Estimated by a model fitted to DFT

cubic AlAs, Zn–N defect pair (Zn_Al–Nᵢ); estimated HSE; binding energy (energy cost of separating the pair) for Fermi level in the middle of the gap: -0.01 eV
zinc-blende SiC, Na–S defect pair (Na_C–S_C); estimated HSE; binding energy (energy cost of separating the pair) for Fermi level at the conduction band minimum: 1.37 eV
diamond cubic Si, Fe–Si defect pair (Feᵢ–Siᵢ); ML-HSE; binding energy (energy cost of separating the pair) for Feᵢ⁺¹ + Siᵢ⁰ ⇌ (Feᵢ-Siᵢ)⁺¹: 1.25 eV
diamond (C), Sb–Si defect pair (Sb_C–Si_C); ML-HSE; binding energy (energy cost of separating the pair) for Sb_C⁺¹ + Si_C⁰ ⇌ (Sb_C-Si_C)⁺¹: -2.56 eV
α-quartz SiO₂ in No. 154, Y–K defect pair (Y_Si–Kᵢ); ML-predicted HSE; binding energy (energy cost of separating the pair) for Y_Si⁻¹ + Kᵢ⁺¹ ⇌ (Y_Si-Kᵢ)⁰: 1.43 eV
β-Si₃N₄ in No. 176, Be–Zn defect pair (Be_Si–Zn_Si); ML-estimated HSE; binding energy (energy cost of separating the pair) for Be_Si⁰ + Zn_Si⁰ ⇌ (Be_Si-Zn_Si)⁰: 0.93 eV
HfZrO4 in Pc, B on Zr's site next to La on Zr's site, an ordered alloy; ML-estimated HSE; binding energy (energy cost of separating the pair) for neutral defects: 1.57 eV
alpha-quartz GeO₂ in No. 152, As–Na defect pair (As_O–Na_Ge); ML-estimated HSE; binding energy (energy cost of separating the pair) for neutral defects: 5.97 eV
θ-Al₂O₃, K–S defect pair (K_Al–S_O); ML-HSE; binding energy (energy cost of separating the pair) for Fermi level at the conduction band minimum: 0.47 eV
rhombohedral LaAlO3 in R-3c, C on O's site next to interstitial Cr; estimated HSE; binding energy (energy cost of separating the pair) for C_O⁺² + Crᵢ⁺² ⇌ (C_O-Crᵢ)⁺⁴: 1.1 eV
h-BN in No. 194, Ba–Na defect pair (Ba_B–Naᵢ); estimated HSE; binding energy (energy cost of separating the pair) for neutral defects: 5.08 eV
ZB InP, Ga–C defect pair (Ga_P–Cᵢ); ML-estimated HSE; binding energy (energy cost of separating the pair) for Ga_P⁰ + Cᵢ⁰ ⇌ (Ga_P-Cᵢ)⁰: 1.62 eV
rutile TiO2 in P42/mnm, Sc on Ti's site next to Zn on Ti's site; ML-predicted HSE; binding energy (energy cost of separating the pair) for neutral defects: 0.45 eV
wurtzite AlN in P63mc, interstitial C next to interstitial Mn; estimated HSE; binding energy (energy cost of separating the pair) for Fermi level at the valence band maximum: -3.67 eV
monoclinic ZrO2 in P21/c, As on Zr's site next to a vacancy of O; ML-HSE; binding energy (energy cost of separating the pair) for Fermi level at the conduction band minimum: 1.63 eV
CuAu-I ordered InGaAs₂, B–Mn defect pair (B_In–Mn_Ga), an ordered alloy; estimated HSE; binding energy (energy cost of separating the pair) for B_In⁰ + Mn_Ga⁻¹ ⇌ (B_In-Mn_Ga)⁻¹: 0.08 eV
ferroelectric orthorhombic HfO₂, Al–K defect pair (Al_Hf–K_Hf); ML-predicted HSE; binding energy (energy cost of separating the pair) for Fermi level in the middle of the gap: 0.26 eV
wurtzite ZnO in No. 186, Sc–H defect pair (Sc_Zn–Hᵢ); ML-HSE; binding energy (energy cost of separating the pair) for Sc_Zn⁺¹ + Hᵢ⁺¹ ⇌ (Sc_Zn-Hᵢ)⁺²: -0.45 eV
bixbyite In2O3 in Ia-3, Hf on In's site next to interstitial vanadium (V, which isn't a vacancy); ML-HSE; binding energy (energy cost of separating the pair) for Hf_In⁺¹ + vanadiumᵢ⁺³ ⇌ (Hf_In-vanadiumᵢ)⁺⁴: -1.07 eV
ZrSiO4 in I41/amd, Ag on Si's site next to K on Zr's site; estimated HSE; binding energy (energy cost of separating the pair) for Ag_Si⁰ + K_Zr⁰ ⇌ (Ag_Si-K_Zr)⁰: 1.42 eV
fluorite CaF₂, Nb–Zn defect pair (Nb_Ca–Zn_Ca); ML-predicted HSE; binding energy (energy cost of separating the pair) for neutral defects: 0.45 eV
hafnon (HfSiO₄), Cu–Na defect pair (Cuᵢ–Naᵢ); surrogate HSE; binding energy (energy cost of separating the pair) for Cuᵢ⁺³ + Naᵢ⁺¹ ⇌ (Cuᵢ-Naᵢ)⁺⁴: -1 eV
bromellite (BeO), Co–Cu defect pair (Coᵢ–Cuᵢ); estimated HSE; binding energy (energy cost of separating the pair) for Coᵢ⁻¹ + Cuᵢ⁻¹ ⇌ (Coᵢ-Cuᵢ)⁻²: 1.01 eV
2H-WS₂ in No. 194, Nb–Re defect pair (Nb_W–Re_W); surrogate HSE; binding energy (energy cost of separating the pair) for Fermi level at the conduction band minimum: -0.06 eV